Estimated by a model fitted to DFT

We ran surrogate r²SCAN+rVV10 on CuPd(110)/wurtzite-structured gallium nitride (11−20) (remark: this method failed its lab check) and found that its W_sep is 2 J/m^2.

When Pm-3m TiTc(100) on Fd-3m MgRh2O4(100) is calculated with surrogate r²SCAN+rVV10 (remark: this method failed a lab check: work of separation), the W_sep is 5.5 J/m^2.

We ran surrogate r²SCAN+rVV10 on the zirconium nitride (100) (Fm-3m)/trichromium silicide (100) (Pm-3n) interface and found that its W_sep is 3.8 J/m^2.

We ran surrogate r²SCAN+rVV10 on CuAu(101)/B-terminated aluminium diboride-structured titanium diboride (0001) (remark: this method has passed no lab check, and failed one on pairs that react) and found that its W_sep is 3.3 J/m^2.

We ran surrogate r²SCAN+rVV10 on the YPd3(100) (Pm-3m)/SrPd2(111) (Fd-3m) interface and found that its W_sep is 2.3 J/m^2.

We ran surrogate r²SCAN+rVV10 on the iron(100) (Im-3m)/manganese dioxide (100) (P4_2/mnm) interface (remark: this method failed a lab check: work of separation) and found that its W_sep is 2.7 J/m^2.

We ran surrogate r²SCAN+rVV10 on the titanium(0001) (P6_3/mmc)/yttrium monoselenide (100) (Fm-3m) interface and found that its W_sep is 2.1 J/m^2.

When the nickel(II) sulfide (11-20) (R3m)/niobium carbide (100) (Fm-3m) interface is calculated with surrogate r²SCAN+rVV10, the W_sep is 2 J/m^2.

We ran surrogate r²SCAN+rVV10 on the lithium triborate (100) (Pna2_1)/zinc telluride (110) (F-43m) interface and found that its W_sep is 0.6 J/m^2.

When the rhodium monotelluride (10-10) (P6_3/mmc)/lithium(110) (Im-3m) interface is calculated with surrogate r²SCAN+rVV10, the W_sep is 1.9 J/m^2.

We ran surrogate r²SCAN+rVV10 on the yttrium monoselenide (100) (Fm-3m)/lanthanum oxyfluoride (001) (P4/nmm) interface (remark: this method failed a lab check: work of separation) and found that its W_sep is 1.4 J/m^2.

When the NdPt2(100) (Fd-3m)/TbHg(100) (Pm-3m) interface is calculated with surrogate r²SCAN+rVV10, the W_sep is 3.8 J/m^2.

When the lanthanum monosulfide (100) (Fm-3m)/indium oxyfluoride (101) (Fddd) interface is calculated with surrogate r²SCAN+rVV10 (remark: this method failed a lab check: work of separation), the W_sep is 2.4 J/m^2.

When the vanadium aluminum carbide (0001) (P6_3/mmc)/SnF3(100) (Fm-3m) interface is calculated with surrogate r²SCAN+rVV10 (remark: this method failed a lab check: work of separation), the W_sep is 1.7 J/m^2.

When P63/mmc Ti3AlC2(0001) on P-421m BaTe3(100) is calculated with surrogate r²SCAN+rVV10 (remark: this method failed a lab check: work of separation), the W_sep is 3.3 J/m^2.

When the YNi2(100) (Fd-3m)/HfRu(100) (Pm-3m) interface is calculated with surrogate r²SCAN+rVV10, the W_sep is 3.8 J/m^2.

We ran surrogate r²SCAN+rVV10 on P-6m2 MoC(11-20) on P63/mmc Ti(0001) and found that its W_sep is 6.1 J/m^2.

When the tantalum diantimonide (20-1) (C2/m)/cadmium selenide (11-20) (P6_3mc) interface is calculated with surrogate r²SCAN+rVV10 (remark: this method failed a lab check: work of separation), the W_sep is 0.4 J/m^2.

We ran surrogate r²SCAN+rVV10 on the cobalt monosilicide (100) (P2_13)/Ba2PdF6(100) (Cmce) interface (remark: this method failed a lab check: work of separation) and found that its W_sep is 1.1 J/m^2.

We ran surrogate r²SCAN+rVV10 on ruthenium(0001)/titanium dioxide (110) (brookite type) (remark: this method failed a lab check: a work of adhesion's change between two substrates) and found that its W_sep is 1.4 J/m^2.

When the copper scandium oxide (10-10) (P6_3/mmc)/zinc oxide (0001)A (P6_3mc) interface is calculated with surrogate r²SCAN+rVV10, the W_sep is 1.7 J/m^2.

When the NdCd(100) (Pm-3m)/Nb3Te(100) (Pm-3n) interface is calculated with surrogate r²SCAN+rVV10, the W_sep is 3.2 J/m^2.

When the Pd3Sn(111) (Pm-3m)/zinc selenide (110) (F-43m) interface is calculated with surrogate r²SCAN+rVV10 (remark: this method failed a lab check: work of separation), the W_sep is 1 J/m^2.

When the YbHg(100) (Pm-3m)/magnesium antimonate (001) (P4_2/mnm) interface is calculated with surrogate r²SCAN+rVV10 (remark: this method failed a lab check: work of separation), the W_sep is 4.6 J/m^2.